Estimates from a network trained on simulations for known or invented materials.

ML-r2SCAN run on La7Zn4Ge9 (Fmm2) finished: N(EF) = 0.394 per eV per atom
ML-r2SCAN run on Sr2GaSn8 (Cmc21) finished: N(EF) = 0.394 per eV per atom
ML-r2SCAN run on Ca3CoRh2 (P-3m1) finished: N(EF) = 0.436 per eV per atom
ML-r2SCAN+rVV10 run on Ba2AgN3 (Fmmm) finished: N(EF) = 0.377 per eV per atom
ML-r2SCAN run on SrMg4Au (P-31m) finished: N(EF) = 0.500 per eV per atom
ML-r2SCAN+rVV10 run on Ca3Bi2Sb3 (Pmmm) finished: N(EF) = 0.406 per eV per atom
ML-r2SCAN run on Sc10Sn4N3 (I4/mmm) finished: N(EF) = 0.626 per eV per atom
ML-r2SCAN+U run on AmZrMnPbO3 (Amm2) finished: N(EF) = 0.263 per eV per atom